Estimates, from a fitted model

For each compound: ML-estimated energy gap [electron volts]; ML-estimated shear modulus G [GPa]; ML-estimated volume per atom [Å³/atom]; ML-estimated Debye temperature θ_D [K]; ML-estimated Young's modulus [GPa]
Rb₂NiSb₂S₇ 1.58 10 26.7 190 26.7
La₂CN₃F 3.34 32 15.95 310 84
Gd₃WO₆Br₀.₀₃Cl₂.₉₇ 3.69 50 14.98 330 127
EuPtCu₂S₄ 1.19 29 19.06 240 74
K2Gd4Cu4Te9 0.97 19 29.0 180 46.9
NbLiSe₂O₇ 3.80 32 13.43 360 76
Cu₀.₄₉In₀.₅₁Cr₂Se₄ 0.87 30 21.2 250 78
TmMnAsO 0.93 40 17.02 280 101